Crystal & Symmetry & Functional & Remark & Result \\
\hline
BP(001) contacted by LaPd$_{3}$ & - & ML-r2SCAN with HSE06 band edges & this method failed a lab check & electron barrier 1.20 eV \\
Li$_{15}$BeTl$_{3}$O$_{13}$ & #122 & ML-r²SCAN & without LO-TO splitting & top optical phonon 710 cm⁻¹ \\
two-layer OsOBr$_{2}$ & - & ML-r2SCAN+rVV10 & this method failed a lab check & work of separation 0.284 J/m² \\
a-Co$_{62}$B$_{31}$Au$_{7}$ & - & ML-r²SCAN & a learned potential made the glass; the modulus is about 15% above a fully relaxed glass's & Young's modulus 183 GPa \\